These calculated values have been blurred a little, so none is exact

At the approximate HSE level, Cl on C's site next to Ga on Si's site in 4H-SiC in P63mc shows a trap level Et − Ev (1-/2-) of 3.17 eV. According to approximate HSE, the complex formed by O-site N and La-site Sr in rhombohedral perovskite lanthanum aluminate (remark: the host may rearrange around N_O–Sr_La(+1)) has a trap level Et − Ev (1+/1-) of 1.26 eV. At the approximate HSE level, the complex formed by Hf-site Si and an O vacancy in HZO in Pc (an ordered alloy) shows a trap level Et − Ev (2+/0) of 4.12 eV. At the approximate HSE level, interstitial H next to interstitial O in monoclinic HfO2 in P21/c shows a trap level Et − Ev (1+/1-) of 1.51 eV.